Properties predicted by machine learning:

At the ML-HSE06 level, the (010) surface of Sc2O3 in P-1 (from the bulk band edges) shows an ionization energy of 6.46 eV.
At the ML-HSE06 level, a PtGa2GeS4(12-2) slab in P1, triclinic (from the bulk band edges) shows an ionization energy of 6.09 eV.
At the ML-HSE06 level, the (105) surface of CsSr2Cr2F11 in I4/mmm (from the bulk band edges) shows an ionization energy of 7.92 eV.
According to ML-r2SCAN, a γ-barium metaphosphate(001) slab (from the bulk band edges) has an ionization energy of 8.10 eV.